Surrogate-model predictions

ML-HSE06 run on antiferrodistortive SrTiO3, one Ni atom in an interstitial position adjacent to the Zn-on-Sr substitution (remark: shallow levels aren't counted) finished: thermodynamic charge transition level (0/-2) from the valence band = 3.3 eV
estimated HSE06 run on bixbyite In2O3, interstitial Cr atom and Si on the In sublattice on neighbouring sites finished: equilibrium binding energy at the host's own trapped hole's level = -0.17 eV
ML-predicted HSE06 run on zinc-blende GaAs, Cu_Ga-K_i complex finished: pair binding energy at total charge -1 = 0.85 eV
estimated HSE06 run on 2H-WSe2, C_Se substitutional defect immediately neighbouring the N-on-Se substitution finished: binding energy (positive if they attract) (Fermi level at mid-gap) = -0.01 eV
ML-predicted HSE06 run on monoclinic ZrO2, nearest-neighbour configuration of substitutional Li on the Zr site and the Ta-on-Zr substitution (remark: shallow levels aren't counted) finished: -2/-3 thermodynamic level below the CBM = 0.03 eV
ML-predicted HSE06 run on wurtzite BeO (P63mc), H_i-Na_i complex finished: binding energy (positive if they attract) (Fermi level at mid-gap) = -0.16 eV
ML-HSE06 run on α-Al2O3, Ge at an Al site paired with Re in place of one Al atom (remark: shallow levels aren't counted) finished: thermodynamic charge transition level (-1/-2) from the valence band = 6.87 eV
ML-estimated HSE06 run on 3C-SiC (F-43m), Be replacing a Si atom next to In substituting for C finished: binding energy (attraction positive) for Be_Si(-1) + In_C(0) → Be_Si–In_C(-1) = 2.75 eV
ML-estimated HSE06 run on SiGe, ordered as zinc blende (the real alloy is random), complex of substitutional boron on the silicon sublattice and substitutional platinum on the silicon sublattice finished: reaction energy gain for B_Si(-1) + Pt_Si(+2) → B_Si–Pt_Si(+1) = 0.48 eV
ML-predicted r²SCAN run on zincblende AsB (#216), interstitial vanadium diffusion, neutral finished: migration barrier = 2.48 eV
ML-predicted HSE06 run on HfO2 (Pca21), interstitial Br [+3], polar orthorhombic finished: diffusion barrier = 1.73 eV
estimated HSE06 run on orthorhombic Si2N2O, interstitial F next to interstitial Fe finished: binding energy (positive if they attract) (Fermi level at the valence band's top) = 0.6 eV